Machine-learning estimates, not calculations

{"formula": "hexagonal Ta₃AlC₂ (0001) grown on rhombohedral KYS₂ (0001)", "xc": "ML-r2SCAN+rVV10", "remark": "this method failed a lab check: work of separation", "separation work [J m-2]": 0.44}
{"formula": "cubic TaIr₃ (111) grown on CsCl-type PrMg (100)", "xc": "ML-r2SCAN+rVV10", "separation work [J m-2]": 3.52}
{"formula": "L12 TmIn₃ (110) grown on tetragonal Ta₃B₂ (110)", "xc": "ML-r2SCAN+rVV10", "separation work [J m-2]": 3.32}
{"formula": "cubic V₃Ge (100) grown on tetragonal LuVO₄ (110)", "xc": "ML-r2SCAN+rVV10", "remark": "this method failed a lab check: work of separation", "separation work [J m-2]": 2}
{"formula": "P63/mmc K3Bi(0001) on P-3m1 SnS2(0001)", "xc": "ML-r2SCAN+rVV10", "separation work [J m-2]": 0.58}
{"formula": "hexagonal Hf (0001) grown on cubic Mo₃Ga (110)", "xc": "ML-r2SCAN+rVV10", "separation work [J m-2]": 4.56}
{"formula": "rhombohedral Ti₈C₅ (011̄2) grown on B1 NdTe (100)", "xc": "ML-r2SCAN+rVV10", "separation work [J m-2]": 1.64}
{"formula": "cubic Nb₃Pt (110) grown on γ-Ni (110)", "xc": "ML-r2SCAN+rVV10", "separation work [J m-2]": 4.77}